| Crystal | Method | Remark | n-SBH [eV] |
|---|---|---|---|
| PtSn2/Ge(001) metal-semiconductor junction | ML-r2SCAN with HSE06 band edges | this method failed a lab check | 0.68 |
| AuCu/InAlAs2(110) metal-semiconductor junction | ML-r2SCAN with HSE06 band edges | this method failed a lab check | 0.68 |
| Ta2AlC/AlSb(110) metal-semiconductor junction | ML-r2SCAN with HSE06 band edges | this method failed a lab check | 0.66 |
| Ag3Sb/4H-SiC(0001) metal-semiconductor junction | ML-r2SCAN with HSE06 band edges | this method failed a lab check | 1.41 |